# Output of a DFT surrogate for real and hypothetical materials

FeCr$_8$NbBa$_7$C$_7$ (No. 216) by ML-r2SCAN+rVV10, quasi-harmonic to first order -> mean linear thermal expansion at 300 K by r2SCAN 10.9 10⁻⁶/K
Li$_3$Rb$_2$Cl$_5$ (No. 12) by ML-r2SCAN+rVV10 -> hole mass 2.80 m_e
melt-quenched amorphous silicon titanium gallium boron oxide (Ti/(Si+Ti+Ga+B) = 0.1, Ga/(Si+Ti+Ga+B) = 0.1, B/(Si+Ti+Ga+B) = 0.1) by ML-r2SCAN meta-GGA (remark: a learned potential made the glass) -> static dielectric constant 4.68
AlBiZnTeSe$_3$ (No. 1) by ML-r2SCAN and r2SCAN+rVV10 -> static dielectric constant 16.2
melt-quenched amorphous As-S-Ta-Ge (40 at.% S, 9 at.% Ta and 6 at.% Ge, balance As) by ML-r2SCAN+rVV10 (remark: a learned potential made the glass) -> Young's modulus 23.9 GPa
InBaSe$_2$ (No. 122), Ba–In antisite pair, charge: 0 by ML-r2SCAN meta-GGA -> energy to exchange two nearby atoms 1.17 eV
Cd$_3$MgS$_4$(102) surface (No. 121) by ML-r2SCAN+rVV10 -> surface energy 0.63 J/m²
PbCdZn$_2$MgS$_6$ (No. 121) by ML-r2SCAN and r2SCAN+rVV10 -> electronic permittivity 6.12
manganese (Mn) (No. 217), dilute Sb dopant by ML-r2SCAN meta-GGA -> heat of solution from its element -0.29 eV
melt-quenched amorphous tantalum silicon niobium oxide (Ta$_{0.81}$Si$_{0.12}$Nb$_{0.07}$O$_{2.44}$) by ML-r2SCAN meta-GGA (remark: a learned potential made the glass) -> static dielectric constant 16.4
Fm-3m LaS(100) on Fm-3m PbSe(110) by ML-r2SCAN+rVV10 (remark: this method failed a lab check) -> work of separation 1.02 J/m²
hafnium trisulfide (HfS$_3$) (No. 11), P atom occupying a S lattice site (PS) by an ML model of the study of a defect (r2SCAN+rVV10, against HSE06's band edges) (remark: further charges may be stable) -> defect's formation energy in mid-gap, under the growth that favours it 2.05 eV
InAs$_3$O$_6$(010) surface (No. 2) by ML-r2SCAN meta-GGA -> adsorption energy of H by r2SCAN 1.01 eV
Ga$_{37}$As$_{34}$ (No. 143) by ML-HSE06 hybrid DFT -> estimated band gap 0.00 eV
SrS$_2$H$_2$(10$\bar{1}$2) surface (No. 164) by ML-r2SCAN+rVV10 -> surface energy 0.30 J/m²
CsRbN$_2$H$_4$ (No. 6), Rb vacancy (V$_\text{Rb}$) diffusion, ion charge: 3, path: the easiest by ML-HSE06 on a learned potential's paths -> migration barrier 0.37 eV
Pd$_6$NiMn$_2$ (No. 69) by ML-r2SCAN meta-GGA -> bulk modulus 163 GPa
Mg$_3$SSe$_2$(001) surface (No. 71) by ML-r2SCAN+rVV10 -> surface energy 0.58 J/m²
CoAl(110) on rutile-type RuO$_2$(110) by ML-r2SCAN+rVV10 (remark: this method failed a lab check) -> work of separation 2.79 J/m²
Mg14Al3In3GaCu2 (I4/mmm) by ML-r2SCAN meta-GGA -> plasma frequency 4.70 eV
Ti$_3$Mg$_2$O$_8$ (No. 212), Mg vacancy (V$_\text{Mg}$) diffusion, ion charge: 2, path: the easiest by ML-r2SCAN on a learned potential's paths -> migration barrier 0.95 eV
Sr4YMg3Ni8 (P1) by ML-r2SCAN meta-GGA -> plasma frequency 2.48 eV
Al$_2$InSb$_3$ (No. 44) by ML-r2SCAN meta-GGA -> hole mass 0.33 m_e
Fe(110) on V-terminated cubic perovskite-type SrVO$_3$(001) by ML-r2SCAN+rVV10 (remark: this method failed a lab check) -> work of separation 2.62 J/m²